Estimated by a model fitted to DFT

Sb_i, q = -1 in Y3Al5O12 (garnet) was studied in surrogate HSE06, where its migration enthalpy equals 0.73 eV.
Re on interstitial sites with charge +1 in Si3N4 (β-phase) was studied in estimated r2SCAN, where its diffusion barrier equals 0.9 eV.
Cd interstitial in charge state +2 in SiC (space group P63mc) (4H) was studied in surrogate r2SCAN, where its migration barrier equals 1.24 eV.
Within estimated r2SCAN, Se migration by the vacancy mechanism in Au (space group Fm-3m) (fcc, on Au's site, paired with a vacancy of Au) is found to have an energy barrier for diffusion (excluding formation) of 0.67 eV.
Zn on interstitial sites, q = 0 in β-Ga2O3 was studied in ML-estimated HSE06, where its energy barrier for diffusion (excluding formation) equals 0.47 eV.
Within ML-predicted r2SCAN, Hf_Co bound to a nearest-neighbour Co vacancy in hcp Co is found to have a migration barrier of 1.08 eV.
Within estimated r2SCAN, Re_Ti + V_Ti complex in TiC (rock-salt) is found to have a hopping barrier for long-range diffusion of 4.71 eV.
The interstitial Be atom with charge +2 in SnO (space group P4/nmm) (tetragonal) was studied in estimated r2SCAN, where its hopping barrier for long-range diffusion equals 0.76 eV.
Within estimated r2SCAN, the Pd_C-V_C pair in the +1 charge state in diamond is found to have a rate-limiting migration barrier of 8.01 eV.
The Mn interstitial with charge +3 in zinc-blende ZnSe was studied in estimated r2SCAN, where its migration barrier equals 0.83 eV.
Within ML-predicted r2SCAN, the Ni_Y–V_Y complex in the -2 charge state in bixbyite Y2O3 is found to have a migration enthalpy of 2.39 eV.
The Cu interstitial with charge +2 in zinc-blende InP was studied in ML-estimated r2SCAN, where its migration energy equals 0.71 eV.